VRbO₂NH (R3̄, rhombohedral) by ML-HSE06 hybrid DFT -> estimated band gap 3.98 eV
Y₈SiSe₄S₃ (R3̄m, rhombohedral) by ML-HSE06 hybrid DFT -> estimated band gap 0.00 eV
K3Ta3W13S32 (P-6) by ML-DD-r2SCANH with spin-orbit coupling -> estimated band gap 2.21 eV
Ba14Ge2Te15S2 (P-1) by ML-HSE06 hybrid DFT -> estimated band gap 1.51 eV
Co₆BeLi (I4̄2m, tetragonal) by ML-HSE06 hybrid DFT -> estimated band gap 0.00 eV
Bi₃SnCa₃Sr₆P₂ (P2₁, monoclinic) by ML-HSE06 hybrid DFT -> estimated band gap 0.31 eV
Tl₄CsBr₅ (Immm, orthorhombic) by ML-HSE06 hybrid DFT -> estimated band gap 3.28 eV
Mn₅Sr₃O₁₂ (Ia3̄d, cubic) by ML-HSE06 hybrid DFT -> estimated band gap 1.31 eV